# Learned estimates of DFT results (not calculations)

When the (10-14) surface of Fe2Co3Au in P-3m1 is calculated with ML-RPBE, the adsorption energy of atomic carbon at the GGA-RPBE level is 1.83 eV.